ML-r2SCAN+rVV10 gives Cd3Se2O [Cc] (absolute temperature 300 K) a lattice thermal conductivity without isotope scattering of 2.31 W/m·K.
ML-r2SCAN+U, with HSE06's ε∞ predicts that chromium antimonate (CrSbO4) [P6_322] has an εs of 10.9.
ML-r2SCAN meta-GGA predicts that a NbMoO2(013) slab [Amm2] has a surface energy of 1.41 J m⁻².
ML-HSE06 + SOC gives the GaAs1−xPx (x = 0.0625)/In0.5625Al0.375Ga0.0625P heterojunction grown on AlAs(001) (remark: this method failed a lab check) a ΔEv (GaAs0.9375P0.0625 relative to In0.5625Al0.375Ga0.0625P) of 0.65 eV.
ML-r2SCAN meta-GGA gives Ba2Ni3CuP4 [Cm] a G-modulus of 41.9 GPa.
an ML model of a dielectric-dependent hybrid + SOC gives the BaxPb1−xZrO3 (x = 0.5)/SrHfxSn1−xO3 (x = 0.25) heterojunction grown on CaSnO3(001) (remark: this method failed a lab check) a ΔEv (Ba0.5Pb0.5ZrO3 relative to SrHf0.25Sn0.75O3) of 1.36 eV.
ML-r2SCAN+rVV10 gives the single-layer PdS2/Sc(10-10) interface an unrelaxed work of adhesion of 7.15 J m⁻².
ML-r2SCAN+rVV10 gives AgMg(110)/Ti-ended CaTiO3(010) (remark: this method failed a lab check) a W_sep of 1.21 J m⁻².